Estimates from a network trained on simulations (not simulated directly).

At the ML-DFT (r2SCAN) level, the (011) surface of MgV4O11 in Cmcm shows a surface energy of 0.40 J/m2.
According to ML-DFT (r2SCAN), a Ba3 Be2 Ge3 Mg6 Sr2(201̄) slab in C2/m has a surface energy of 0.54 J/m2.
According to ML-DFT (r2SCAN), the (11-20) surface of B7AsP6 in R3m has a surface energy of 1.91 J/m2.
According to ML-DFT (r2SCAN), an Ir3 Ru1 Sn8(111) slab in Pm3̄m has a surface energy of 0.85 J/m2.